Estimates, from a fitted model

# ML-estimated formation enthalpy [eV/atom]; ML-estimated melting point [K]; ML-estimated Debye characteristic temperature [kelvin]; ML-estimated average volume per atom [Å³ per atom]; ML-estimated shear modulus [GPa]
PbSn0.7Ti0.3O3 | -1.9 1400 325 13.44 52
Ag2 Y1 | -0.29 1400 254 21.1 33.5
Cd1 Cl2 H8 O4 | -1.1 570 290 11.14 11.0
Mn1 Se2 Zn1 | -0.8 1500 234 24.0 19.7
Ag2 Nb3 | 0.11 1600 281 17.56 51
As2 Sb1 Tm2 Y1 | -1.5 2300 282 25.3 49.4
Cr4 Te5 [P-3m1, #164] | -0.39 1200 207 23.5 25.9
O3 Ti1 | -2.5 1200 530 10.99 53
Cl6 Fe2 I3 Lu1 | -1.3 710 144 29.7 7.8
V0.34Ni0.66 | -0.13 1600 476 11.57 90
manganese tetrathiomolybdate | -0.72 1200 254 20.8 20.1
Mn4Si8C | -0.22 1400 690 12.05 123
Zr0.99Hf0.01O2 [P42/nmc, #137] | -3.8 2500 507 11.24 78
TlS0.2Se0.8 | -0.30 810 128 27.8 12.5
Ti2.86Cl3.6O0.4 | -1.8 1100 286 19.70 21.7
niobium tetrafluoride [I41/amd, #141] | -3.1 810 344 13.10 32.9
B1 Na1 O3 Zn1 | -2.3 1300 421 11.28 30.4
Cd1 I3 Rb1 | -1.1 660 115 39.9 7.0
Ag1 N1 Na2 | -0.04 850 268 18.31 19.0
Ag1 Br5 Cd2 | -0.9 720 140 28.0 9.1
Ag1 F4 Rb1 | -1.8 640 178 17.98 8.9
Ba1 F6 Os1 | -2.8 920 248 14.58 20.4
Ag8 O6 Si1 | -0.73 1100 194 14.69 16.5
Li4FeSbO6 | -2.0 1400 585 9.18 69
Cl6 Mo1 Rb2 | -1.7 810 162 27.5 7.4
Si4Y | -0.30 1300 480 18.56 52
La1 Ni1 | -0.27 1100 170 22.9 13.8
Na2PtBr4 | -1.2 700 147 29.1 7.8
La1.98Eu0.02O3 [Ia-3, #206] | -3.7 2400 346 18.40 44.4
orthorhombic CsFeO2 | -1.8 1500 276 18.64 23.1
Al3 Cl2 | -0.9 800 336 21.9 19.0
O1 Sb3 Te2 | -0.43 800 179 27.3 19.0